ML estimates for materials that may not exist (not first-principles results).

[ML-r²SCAN+rVV10] Ti₃Al (101̄0)/Fe₃O₄ (100) (remark: this method failed a lab check): ideal work of separation (W_sep) = 4.28 J/m²
[ML-r²SCAN+rVV10] B₆As (101̄1)/NdGaO₃ (001) (remark: this method failed a lab check): ideal work of separation (W_sep) = 2.52 J/m²
[ML-r²SCAN+rVV10] Y₃Ge₄ (001)/ZnO (112̄0) (remark: this method failed a lab check): ideal work of separation (W_sep) = 1.91 J/m²
[ML-r²SCAN+rVV10] ScRh₃ (111)/Si₂N₂O (100) (remark: this method failed a lab check): ideal work of separation (W_sep) = 3.28 J/m²
[ML-r²SCAN+rVV10] CaF₂ (110)/CaZrO₃ (010) (remark: this method failed a lab check): ideal work of separation (W_sep) = 1.40 J/m²
[ML-r²SCAN+rVV10] Pmc21 InGaN2(110) [wurtzite (10-10)] on P-3m1 ZrS2(0001) (remark: this method failed a lab check): ideal work of separation (W_sep) = 0.52 J/m²
[ML-r²SCAN+rVV10] F-43m GaSb(110) on Fdd2 Sr3As4(110) (remark: this method failed a lab check): ideal work of separation (W_sep) = 0.72 J/m²
[ML-r²SCAN+rVV10] R-3c Al2O3(0001) on Fm-3m ZrB12(111) (remark: this method failed a lab check): ideal work of separation (W_sep) = 1.91 J/m²
[ML-r²SCAN+rVV10] SrCN₂ (112̄0)/CdCl₂ (0001) (remark: this method failed a lab check): ideal work of separation (W_sep) = 0.23 J/m²
[ML-r²SCAN+rVV10] NaLuS₂ (0001)/CdP₂ (110), coincidence cell 3 (remark: this method failed a lab check): ideal work of separation (W_sep) = 0.54 J/m²
[ML-r²SCAN+rVV10] MnIr (110)/TiP₂S₆ (110) (remark: this method failed a lab check): ideal work of separation (W_sep) = 2.02 J/m²
[ML-r²SCAN+rVV10] TiGa₃ (001)/NiO (100) (remark: this method failed a lab check): ideal work of separation (W_sep) = 2.14 J/m²
[ML-r²SCAN+rVV10] Zr (101̄1)/PtAs₂ (100) (remark: this method failed a lab check): ideal work of separation (W_sep) = 3.59 J/m²
[ML-r²SCAN+rVV10] NaYS₂ (0001)/AlSb (100) (remark: this method failed a lab check): ideal work of separation (W_sep) = 0.58 J/m²
[ML-r²SCAN+rVV10] hexagonal MoTe₂ (0001)/InF₃ (011̄2) (remark: this method failed a lab check): ideal work of separation (W_sep) = 0.25 J/m²
[ML-r²SCAN+rVV10] ScSe (100)/YAg (100) (remark: this method failed a lab check): ideal work of separation (W_sep) = 1.59 J/m²
[ML-r²SCAN+rVV10] NiB (111)/InNbO₄ (111̄) (remark: this method failed a lab check): ideal work of separation (W_sep) = 1.40 J/m²
[ML-r²SCAN+rVV10] Fm-3m GeTe(100) on Pmc21 ScAlN2(110) [wurtzite (10-10)] (remark: this method failed a lab check): ideal work of separation (W_sep) = 1.25 J/m²
[ML-r²SCAN+rVV10] Cr₃C₂ (001)/Ta₆S (100), coincidence cell 2 (remark: this method failed a lab check): ideal work of separation (W_sep) = 4.52 J/m²
[ML-r²SCAN+rVV10] Ag₃Sn (001)/Ba₂HfS₄ (001) (remark: this method failed a lab check): ideal work of separation (W_sep) = 0.68 J/m²
[ML-r²SCAN+rVV10] LiPd (101̄0)/AuSn (101̄0) (remark: this method failed a lab check): ideal work of separation (W_sep) = 2.35 J/m²
[ML-r²SCAN+rVV10] SnS (100)/RbCaF₃ (100) (remark: this method failed a lab check): ideal work of separation (W_sep) = 0.37 J/m²
[ML-r²SCAN+rVV10] Fm-3m RbI(110) on P63/mmc PdTe(10-11), fit 3 (remark: this method failed a lab check): ideal work of separation (W_sep) = 0.44 J/m²
[ML-r²SCAN+rVV10] LaB₆ (111)/Pt₂Ge₃ (100) (remark: this method failed a lab check): ideal work of separation (W_sep) = 1.89 J/m²
[ML-r²SCAN+rVV10] V₂GaC (0001)/SrTiO₃ (100) (remark: this method failed a lab check): ideal work of separation (W_sep) = 2.90 J/m²
[ML-r²SCAN+rVV10] Li₂S (110)/rhombohedral GeTe (112̄0) (remark: this method failed a lab check): ideal work of separation (W_sep) = 0.48 J/m²
[ML-r²SCAN+rVV10] AlGaAs₂ (100) [zincblende (110)]/V₂O₅ (001) (remark: this method failed a lab check): ideal work of separation (W_sep) = 1.12 J/m²
[ML-r²SCAN+rVV10] GaP (110)/PdCoO₂ (011̄2) (remark: this method failed a lab check): ideal work of separation (W_sep) = 1.24 J/m²
[ML-r²SCAN+rVV10] Ia-3 Gd2O3(110) on I-42d CuInS2(101) (remark: this method failed a lab check): ideal work of separation (W_sep) = 1.06 J/m²
[ML-r²SCAN+rVV10] InSe (0001) (P6₃/mmc)/MgF₂ (110) (remark: this method failed a lab check): ideal work of separation (W_sep) = 0.22 J/m²
[ML-r²SCAN+rVV10] NaI (100)/SnO (001) (remark: this method failed a lab check): ideal work of separation (W_sep) = 0.20 J/m²
[ML-r²SCAN+rVV10] I41md NbAs(101) on Fm-3m Pd(111), fit 2 (remark: this method failed a lab check): ideal work of separation (W_sep) = 3.62 J/m²